{"formula": "titania", "sg": "Pbca", "case": "Sm at the Ti position (Sm_Ti), in the growth that favours it most", "xc": "ML-r2SCAN with HSE06 band edges", "remark": "further charges may be stable", "formation energy with Fermi level in mid gap [eV]": 2.28}
{"formula": "In2TeSe4", "sg": "I4/m", "case": "F at the Se position (F_Se)", "xc": "an ML model of the study of a defect (r2SCAN+rVV10, against HSE06's band edges)", "remark": "further charges may be stable", "defect's formation energy in mid-gap, under the growth that favours it [eV]": 1.23}
{"formula": "zinc beryllium oxide Zn3BeO4", "sg": "Pmn21", "case": "Fe at the Zn position (Fe_Zn), in the growth that favours it most", "xc": "ML-r2SCAN with HSE06 band edges", "remark": "further charges may be stable", "formation energy with Fermi level in mid gap [eV]": -0.23}
{"formula": "calcium zirconium oxide Ca6ZrO8", "sg": "P21/m", "case": "Ni at the Zr position (Ni_Zr), in the growth that favours it most", "xc": "ML-r2SCAN with HSE06 band edges", "remark": "further charges may be stable", "formation energy with Fermi level in mid gap [eV]": 0.40}
{"formula": "silver zinc lutetium sulfide AgZn2LuS4", "sg": "I-42m", "case": "antisite Zn on the Ag sublattice (Zn_Ag), in the growth that favours it most", "xc": "ML-r2SCAN with HSE06 band edges", "remark": "further charges may be stable", "formation energy with Fermi level in mid gap [eV]": 0.32}
{"formula": "BT4", "sg": "Pmmn", "case": "Tl interstitial (Tl_i)", "xc": "an ML model of the study of a defect (r2SCAN, against HSE06's band edges)", "remark": "further charges may be stable", "defect's formation energy in mid-gap, under the growth that favours it [eV]": 0.85}
{"formula": "Cu2SiTe3", "sg": "Cc", "case": "interstitial B", "xc": "an ML model of the study of a defect (r2SCAN+rVV10, against HSE06's band edges)", "remark": "further charges may be stable", "defect's formation energy in mid-gap, under the growth that favours it [eV]": 2.85}
{"formula": "Zr3SnO8", "sg": "P2", "case": "O vacancy", "xc": "an ML model of the study of a defect (r2SCAN, against HSE06's band edges)", "remark": "further charges may be stable", "defect's formation energy in mid-gap, under the growth that favours it [eV]": 1.40}
{"formula": "BaAg2ZrS4", "sg": "I222", "case": "Ag on S's site, in the growth that favours it most", "xc": "ML-r2SCAN+rVV10 with HSE06 band edges", "remark": "further charges may be stable", "formation energy with Fermi level in mid gap [eV]": 2.11}
{"formula": "cadmium manganese sulfide Cd2MnS3", "sg": "Cm", "case": "Co interstitial (Co_i), in the growth that favours it most", "xc": "ML-r2SCAN with HSE06 band edges", "remark": "further charges may be stable", "formation energy with Fermi level in mid gap [eV]": 1.33}
{"formula": "AgTl2PS4", "sg": "Pmn21", "case": "S vacancy, in the growth that favours it most", "xc": "ML-r2SCAN with HSE06 band edges", "remark": "further charges may be stable", "formation energy with Fermi level in mid gap [eV]": 0.95}
{"formula": "Ga4Se3O3", "sg": "Pmc21", "case": "Pt at the Ga position (Pt_Ga)", "xc": "an ML model of the study of a defect (r2SCAN+rVV10, against HSE06's band edges)", "remark": "further charges may be stable", "defect's formation energy in mid-gap, under the growth that favours it [eV]": 3.10}